| Crystal | Symmetry | Functional | Result |
|---|---|---|---|
| CaY2O4 | Cmcm, orthorhombic | ML-HSE06 | electronic dielectric constant 3.7 |
| NaAg2Al3Sb2Te2Br2 | P-4m2, tetragonal | ML-r2SCAN | ion-clamped dielectric constant (r²SCAN) 6.5 |
| SBr2O6 | C2/m | ML-r²SCAN and r²SCAN+rVV10 | electronic dielectric constant 3.8 |
| Cs3KSc8O14 | Cmc21 | ML-r²SCAN and HSE06 | electronic dielectric constant 3.3 |
| InGa2Sb3 | Cmc21 | ML-r²SCAN and HSE06 | electronic dielectric constant 14 |
| Ag2ScSbSe4 | Cmc21 | ML-r2SCAN | ion-clamped dielectric constant (r²SCAN) 12 |
| BiSbTeSe2 | R3m, rhombohedral | ML-r2SCAN | electronic dielectric constant 21 |
| AlTaWO7 | C2/m, monoclinic | ML-r2SCAN | ion-clamped dielectric constant (r²SCAN) 4.3 |
| Ba3SbN | Pm-3m | ML-HSE06 | electronic dielectric constant 9 |
| Sr2AgBi | Fm-3m, cubic | ML-HSE06 | electronic dielectric constant 28 |
| Cs2NaVO4 | P2_1/m, monoclinic | ML-HSE06 | electronic dielectric constant 2.8 |
| LaRhSbO6 | C2, monoclinic | ML-r²SCANh | electronic dielectric constant 4.8 |
| CoNi3GeSb4O16 | C2, monoclinic | ML-r²SCAN+U and HSE06 | electronic dielectric constant 4.1 |
| HfTiO4 | I41/amd | ML-HSE06 | electronic dielectric constant 4.3 |
| ZrTaO4 | P-42_1m, tetragonal | ML-HSE06, on the structure from r²SCAN+U | electronic dielectric constant 5.6 |
| Sc2ZnB2Se5S2 | P1, triclinic | ML-r2SCAN | ion-clamped dielectric constant (r²SCAN) 7.0 |
| K2Ba2ZrFeO8 | Pnma, orthorhombic | ML-r²SCAN+U and HSE06 | electronic dielectric constant 3.7 |
| Ca2YAlCr4S11 | P1, triclinic | ML-HSE06 | electronic dielectric constant 6.8 |
| Mn2TlV11GeCl30 | P1, triclinic | ML-r²SCAN+rVV10 and HSE06 | electronic dielectric constant 3.6 |
| Tm3Al5O12 garnet | - | ML-r2SCAN | electronic dielectric constant 3.4 |
| TiGeWO6 | P1, triclinic | ML-HSE06 | electronic dielectric constant 5.5 |
| K2Cd(TeO3)2 | R-3m, rhombohedral | ML-HSE06 | electronic dielectric constant 3.1 |
| CoInF6 | C2/c, monoclinic | ML-r2SCAN | ion-clamped dielectric constant (r²SCAN) 2.8 |
| Ca5Sn5GeSe11 | R-3, rhombohedral | ML-HSE06 | electronic dielectric constant 11 |